crystal  symmetry  functional  ε″ (interband, 0.5 eV)
Ga4Mo3Ta4  C2/m, monoclinic  ML-DFT-r2SCAN  64
Pt6RuSb  P4/mmm, tetragonal  ML-DFT-r2SCAN  78
AgAl4Ca2Pt3  P-4m2, tetragonal  ML-DFT-r2SCAN  105
InLaPt  P-62m, hexagonal  ML-DFT-r2SCAN  52
Ti3Fe4Sr  P4/mmm  ML-DFT-r2SCAN  52
Al7Co8  I4/mmm, tetragonal  ML-DFT-r2SCAN  42.2
Ni4Pt7  P-1, triclinic  ML-DFT-r2SCAN  144
AlB6CoV  Pbam, orthorhombic  ML-DFT-r2SCAN  40.9
GaNi2Zr  P6_3/mmc, hexagonal  ML-DFT-r2SCAN  38.2
Y2Ir4CuGa3  P-4m2  ML-DFT-r2SCAN  57
AlLaNiZn2  Imm2, orthorhombic  ML-DFT-r2SCAN  89
AsNa16O48Os7V8  I4/mmm, tetragonal  ML-DFT-r2SCAN  9.2
Sr2Hg3Al4Ge  P-3  ML-DFT-r2SCAN  56
C5Nb5Ti  Cm, monoclinic  ML-DFT-r2SCAN  56
CdSn2  I4/mmm, tetragonal  ML-DFT-r2SCAN  83
ZrNbAs  Pnma  ML-DFT-r2SCAN  58
GaSi2Sr6  P-6m2, hexagonal  ML-DFT-r2SCAN  12.7
Y8Sn3Te4O  R-3m  ML-r2SCAN+rVV10  11.5
Ga8NiSc2  P4/mmm, tetragonal  ML-DFT-r2SCAN  61
AsLa6P2S3  C2/m, monoclinic  ML-r2SCAN+rVV10  6.2
Fe3N2Si3Ti2Y2  P3m1, trigonal  ML-DFT-r2SCAN  37.0
HfNb  Pmma, orthorhombic  ML-DFT-r2SCAN  103
Cu2Ge2LaSc  P-3m1, trigonal  ML-DFT-r2SCAN  18.1
Cu2InLaSn  P4/nmm, tetragonal  ML-DFT-r2SCAN  46